Surrogate-model predictions

Crystal & Functional & Remark & Work of separation [J/m²] \\
\hline
P63/mmc Zr(0001) on Fm-3m Co2MnGa(110) & surrogate r2SCAN+rVV10 & - & 4.26 \\
Pnma Pt2Ge3(100) on P6/mmm YB2(10-10) & surrogate r2SCAN+rVV10 & - & 3.54 \\
film of F$\bar{4}$3m LuNiSb(110) on Fm$\bar{3}$m Li$_2$Se(110) & surrogate r2SCAN+rVV10 & - & 1.27 \\
film of P6$_3$/mmc Nb$_2$GaC(0001) on P6$_3$mc BeO(0001)B & surrogate r2SCAN+rVV10 & this method failed a lab check: work of separation & 2.25 \\
film of I$\bar{4}$2m V$_3$S(101) on Pmmn Cu$_3$Sn(001) & surrogate r2SCAN+rVV10 & - & 2.43 \\
Hf5Si3 (10-10) (P6_3/mcm) on top of LaCrO3 (100) (Pnma) & surrogate r2SCAN+rVV10 & this method failed a lab check: work of separation & 3.52 \\
film of P6$_3$/mmc Mo$_2$GaC(0001) on Pbca PdSe$_2$(001) & surrogate r2SCAN+rVV10 & this method failed a lab check: work of separation & 3.08 \\
Fm-3m Cu(111) on Fm-3m VH2(110) & surrogate r2SCAN+rVV10 & - & 2.55 \\